Machine-learning estimates for possibly hypothetical materials (not first-principles results)

* Cl3GaO6 [Ia-3]: ML-r2SCAN meta-GGA formation energy -0.28 eV/atom
* amorphous SiO2–ZrO2–La2O3 (56.2 mol% SiO2, 39.6 mol% ZrO2, 4.2 mol% La2O3): ML-r²SCAN+rVV10 (remark: a learned potential made the glass) density 3.78 g/cm³
* Y4Rh3Bi8 [P-4m2]: ML-r²SCAN+rVV10 formation energy -0.65 eV/atom
* Y3ScCu2OsRh [P1], (1-10) surface: ML-BEEF-vdW, on RPBE's structures adsorption energy of Cl by BEEF-vdW -2.68 eV
* β-Al1.25In0.5Ga0.25O3/β-Al0.75In0.5Ga0.75O3 heterojunction, (−201) orientation, at the in-plane lattice constant of β-Al0.25Ga1.75O3: an ML model of a dielectric-dependent hybrid + SOC (remark: this method failed a lab check) electron barrier from the first layer into the second -0.43 eV
* Rh6GaTi5 [Immm], (001) surface: ML-RPBE adsorption energy of N by RPBE -0.99 eV
* Pt3Sn(111) on NaTaO3(010) (orthorhombic perovskite structure): ML-r²SCAN+rVV10 with HSE06 band edges electron barrier 0.94 eV
* amorphous Si0.39Sr0.39Mg0.22O1.29N0.07: ML-r2SCAN meta-GGA (remark: a learned potential made the glass) predicted gap with tail states 3.59 eV
* Ga9Co2Ag6Os6Au15 [Pmmm]: ML-r2SCAN meta-GGA plasma frequency 3.58 eV
* LaNi2(110) (Fd-3m) grown on LuTaO4(11-1) (P2/c): ML-r²SCAN+rVV10 (remark: this method failed a lab check) work of separation 1.53 J/m²
* Mg3Fe3O8 [R-3m]: ML-r²SCAN+U (remark: without LO-TO splitting) highest zone-center phonon frequency 668 cm-1
* amorphous Y0.6Ga0.4O1.5 on GaN: ML-r²SCAN with hybrid band edges (remark: a learned potential made the glass; this method failed a lab check) electron barrier 1.08 eV
* Pr2Cd6O8(O2) [P21]: ML-r2SCAN meta-GGA mean electron effective mass 0.67 m_e
* ZnPdF6(01-12) (R-3) grown on ZnO(11-20) (P63mc): ML-r²SCAN+rVV10 (remark: this method failed a lab check) work of separation 0.83 J/m²
* Rh2RuTe6 [Pnma]: ML-r²SCAN+rVV10 predicted band gap 0.00 eV
* crystalline Hf3TiC4 electrode on HfO2: ML-r2SCAN meta-GGA (remark: a learned potential made the glass; this method failed a lab check) effective work function 4.68 eV